At the ML-r2SCAN+U level, Ba2ScWO6 (#139) shows a hole mass (in the ab plane) of 3.6 m_e.

At the ML-r²SCAN level, Ca3IO6 (#148) shows a hole mass (in the ab plane) of 6.1 m_e.

According to ML-r²SCAN, Ba2ZrTiS6 (#166) has a hole mass (in the ab plane) of 0.62 m_e.

At the ML-r2SCAN+U level, CoTaMoO6 (#102) shows a hole mass (in the ab plane) of 4.9 m_e.

According to ML-r2SCAN+rVV10, Sr2Mg2As2O (#194) has a hole mass (in the ab plane) of 0.56 m_e.

According to ML-r²SCAN, MgTa4V4Zn3O24 (#102) has a hole mass (in the ab plane) of 2.50 m_e.

According to ML-r²SCAN, RbTlMo2O8 (#164) has a hole mass (in the ab plane) of 4.1 m_e.

At the ML-r2SCAN+U level, SrTiV2O8 (#164) shows a hole mass (in the ab plane) of 1.61 m_e.

At the ML-r2SCAN+rVV10 level, BiSnTe3 (#148) shows a hole mass (in the ab plane) of 0.57 m_e.

According to ML-r²SCAN, Cs2PbCl2F4 (#99) has a hole mass (in the ab plane) of 4.3 m_e.

According to ML-r²SCAN, CaCN2 (#166) has a hole mass (in the ab plane) of 1.51 m_e.

According to ML-r2SCAN+U, Fe3CrO6 (#146) has a hole mass (in the ab plane) of 4.2 m_e.

At the ML-r²SCAN level, Ca9La3Hf6N17 (P63/mmc) shows a hole mass (in the ab plane) of 0.69 m_e.

At the ML-r²SCAN level, CdSc2SiO6 (#146) shows a hole mass (in the ab plane) of 3.4 m_e.

At the ML-r²SCAN level, KRbGd2O4 (#187) shows a hole mass (in the ab plane) of 3.7 m_e.

According to ML-r2SCAN+rVV10, ZnSnSe2 (P3m1) has a hole mass (in the ab plane) of 0.66 m_e.

At the ML-r2SCAN+rVV10 level, CsYS2 (P3m1) shows a hole mass (in the ab plane) of 0.97 m_e.

According to ML-r2SCAN+U, Sr4Mn3PuO12 (#166) has a hole mass (in the ab plane) of 4.5 m_e.

According to ML-r²SCAN, Sc6WO12 (#148) has a hole mass (in the ab plane) of 3.1 m_e.

According to ML-r2SCAN+rVV10, Tl2SnGeBr6 (#146) has a hole mass (in the ab plane) of 0.61 m_e.

According to ML-r²SCAN, FrAc4SnIO12 (P3) has a hole mass (in the ab plane) of 6.6 m_e.

According to ML-r²SCAN, K2TlCdReF12 (P312) has a hole mass (in the ab plane) of 12.2 m_e.

At the ML-r2SCAN+rVV10 level, TlSrOBr (#160) shows a hole mass (in the ab plane) of 2.97 m_e.

At the ML-r2SCAN+rVV10 level, Ra2SeF2 (#139) shows a hole mass (in the ab plane) of 1.20 m_e.

According to ML-r2SCAN+rVV10, Sr3O2S (#139) has a hole mass (in the ab plane) of 1.20 m_e.

According to ML-r²SCAN, Dion–Jacobson layered perovskite CsBa2Nb3O10 has a hole mass (in the ab plane) of 1.94 m_e.

According to ML-r2SCAN+rVV10, Rb2Ca2BiAs (P4mm) has a hole mass (in the ab plane) of 2.02 m_e.

According to ML-r2SCAN+rVV10, CsAg3S2 (#164) has a hole mass (in the ab plane) of 0.60 m_e.

According to ML-r²SCAN, Be32NiTe32 (#160) has a hole mass (in the ab plane) of 0.83 m_e.

According to ML-r²SCAN, Ga2CO (#122) has a hole mass (in the ab plane) of 1.27 m_e.

According to ML-r²SCAN, BaLa2Y2O7 (#136) has a hole mass (in the ab plane) of 3.7 m_e.

At the ML-r²SCAN level, NaLiGe2Bi2F16 (#82) shows a hole mass (in the ab plane) of 6.7 m_e.